Rough figures, taken from calculations and perturbed at random

| Crystal | Case | Functional | Binding energy Eb (Mg_Si^{0} + vanadium_Si^{+} ⇌ (Mg_Si–vanadium_Si)^{+}, > 0 is attractive) [eV] |
|---|---|---|---|
| 4H-SiC | defect pair of vanadium replacing Si and Mg replacing Si | approximate HSE06 | 0.47 |